Estimates for ideal, clean interfaces

hexagonal FeSn(0001)/hexagonal Nb₅N₆(0001)
functional: surrogate r2SCAN+rVV10
work per unit area to separate the interface into two free surfaces: 2.43 J/m2

interface between Co(0001) and Fe2P-type Pd₂Si(101̄1)
functional: surrogate r2SCAN+rVV10
remark: this method has passed no lab check, and failed one on pairs that react
reversible work per unit area to separate the interface into two free surfaces: 2.98 J/m2

interface between CuAu(101) and matlockite-type LaOCl(001)
functional: surrogate r2SCAN+rVV10
remark: this method failed a lab check: a work of adhesion's change between two substrates
reversible work per unit area to separate the interface into two free surfaces: 0.46 J/m2

Im-3m Ta(100) on Fddd Sc2S3(001)
functional: surrogate r2SCAN+rVV10
remark: this method failed a lab check: work of separation
work per unit area to separate the interface into two free surfaces: 1.81 J/m2

interface between Ce(001) and rock salt-type TiN(001)
functional: surrogate r2SCAN+rVV10
remark: this method has passed no lab check, and failed one on pairs that react
reversible work per unit area to separate the interface into two free surfaces: 2.16 J/m2

L12 CuAu₃(110)/tetragonal CuInS₂(110)
functional: surrogate r2SCAN+rVV10
remark: this method failed a lab check: work of separation
work per unit area to separate the interface into two free surfaces: 1.58 J/m2

γ′-Cu₃Al(100)/bcc Cr(110)
functional: surrogate r2SCAN+rVV10
work per unit area to separate the interface into two free surfaces: 3.65 J/m2

hexagonal Ta₄AlC₃(0001)/hexagonal PdTe(101̄0)
functional: surrogate r2SCAN+rVV10
work per unit area to separate the interface into two free surfaces: 3.08 J/m2

cubic K₂O(110)/rhombohedral BiFeO₃(112̄0)
functional: surrogate r2SCAN+rVV10
work per unit area to separate the interface into two free surfaces: 1.46 J/m2

cubic LaMg(110)/tetragonal Ti₅Se₄(100)
functional: surrogate r2SCAN+rVV10
work per unit area to separate the interface into two free surfaces: 1.23 J/m2

hexagonal Hf(0001)/L12 VRh₃(100)
functional: surrogate r2SCAN+rVV10
work per unit area to separate the interface into two free surfaces: 5.71 J/m2

tetragonal NbPd₃(112)/cubic Rb₂S(111)
functional: surrogate r2SCAN+rVV10
remark: this method failed a lab check: work of separation
work per unit area to separate the interface into two free surfaces: 0.63 J/m2

cubic RhSi(111)/cubic K₂PtCl₆(111)
functional: surrogate r2SCAN+rVV10
remark: this method failed a lab check: work of separation
work per unit area to separate the interface into two free surfaces: 1.24 J/m2

hexagonal Mg(0001)/tetragonal NbP(101)
functional: surrogate r2SCAN+rVV10
work per unit area to separate the interface into two free surfaces: 2.1 J/m2

hexagonal TaB₂(101̄2)/rutile IrO₂(110)
functional: surrogate r2SCAN+rVV10
work per unit area to separate the interface into two free surfaces: 4.34 J/m2

interface between La(001) and trigonal boria-type B₂O₃(011̄1)
functional: surrogate r2SCAN+rVV10
remark: this method failed a lab check: a work of adhesion's change between two substrates
reversible work per unit area to separate the interface into two free surfaces: 0.86 J/m2